{"formula": "ordered Cs₁.₅K₀.₅AgSbF₆", "sg": "Amm2, #38", "xc": "ML-r²SCAN+rVV10", "me* [m_0]": 1.17}
{"formula": "Mo₃Y₂S₁₂", "sg": "Cm, #8", "case": "Va_{S}", "xc": "ML-r²SCAN with HSE06 band edges", "remark": "further charges may be stable", "(+1/0) charge transition level above the VBM [eV]": 1.03}
{"formula": "CaFeNiGe2", "sg": "I-4m2", "case": "(001) surface", "xc": "ML-DFT (r2SCAN)", "work function φ [eV]": 2.24}
{"formula": "ErNb2Al2Si3", "sg": "P4/mmm", "xc": "ML-DFT (r2SCAN)", "shear modulus [GPa]": 88}
{"formula": "AlCr₂Ti", "sg": "Fm3̄m, #225", "xc": "ML-DFT (r2SCAN)", "estimated E_gap [eV]": 0.00}
{"formula": "PbSn0.75Ti0.25O3/CaHfO3 on SrTiO3(001)", "xc": "an ML model of a dielectric-dependent hybrid + SOC", "remark": "this method failed a lab check", "valence band offset (PbSn₀.₇₅Ti₀.₂₅O₃ relative to CaHfO₃) [eV]": 0.97}
{"formula": "LaMgYSe₄(011) slab", "sg": "Imma, #74", "case": "from the bulk band edges", "xc": "ML-hybrid DFT (HSE06)", "ionization potential [eV]": 5.28}
{"formula": "PbTiO₃/LaScO₃ heterojunction on a (001) NaNbO₃ substrate", "xc": "an ML model of a dielectric-dependent hybrid + SOC", "remark": "this method failed a lab check", "valence band offset (PbTiO₃ relative to LaScO₃) [eV]": 1.06}
{"formula": "Sr2N2Cl", "sg": "C2/c", "xc": "ML-DFT (r2SCAN)", "valence-band hole effective mass [m_0]": 3.6}
{"formula": "LaGa₃B₄O₁₂(102̄) slab", "sg": "C2/c, #15", "case": "from the bulk band edges", "xc": "ML-DFT (r2SCAN)", "ionization potential [eV]": 7.40}
{"formula": "Sr₂MoP₃O₁₁(001) slab", "sg": "P2₁/c, #14", "case": "from the bulk band edges", "xc": "ML-hybrid DFT (HSE06)", "ionization potential [eV]": 6.20}
{"formula": "BiLa₄NTe", "sg": "Cmcm, #63", "xc": "ML-r²SCAN+rVV10", "plasma energy [eV]": 2.52}